Surrogate-model predictions

Compound & Theory & Remark & Result \\
\hline
hexagonal LiPd(10$\bar{1}$0)/hexagonal Co(10$\bar{1}$1) interface & surrogate r2SCAN+rVV10 & - & work of interfacial separation 3.33 J m-2 \\
P63/mmc Co(10-11) on Pnma Ir3Si4(100) & surrogate r2SCAN+rVV10 & - & work of interfacial separation 3.83 J m-2 \\
film of Ce(111) on ZnTiO$_3$(0001) & surrogate r2SCAN+rVV10 & this method failed a lab check: a work of adhesion's change between two substrates & work of separation (WoS) 2.06 J m-2 \\
Pm-3m LaZn(111) on R-3m SmSI(0001) & surrogate r2SCAN+rVV10 & this method failed a lab check: work of separation & work of interfacial separation 0.95 J m-2 \\
trigonal Sb$_2$Te(0001)/cubic ZnS(111)A interface & surrogate r2SCAN+rVV10 & this method failed a lab check: work of separation & work of interfacial separation 0.4 J m-2 \\
tetragonal Cr$_5$B$_3$(001)/orthorhombic Cr$_3$C$_2$(001) interface & surrogate r2SCAN+rVV10 & - & work of interfacial separation 6.4 J m-2 \\
rhombohedral NaHF$_2$(01$\bar{1}$2)/orthorhombic perovskite BaPbO$_3$(121) interface & surrogate r2SCAN+rVV10 & - & work of interfacial separation 0.71 J m-2 \\
TiSi$_2$(010) [Cmcm]/rhombohedral Pt$_2$Te$_3$(0001) interface & surrogate r2SCAN+rVV10 & - & work of interfacial separation 1.58 J m-2 \\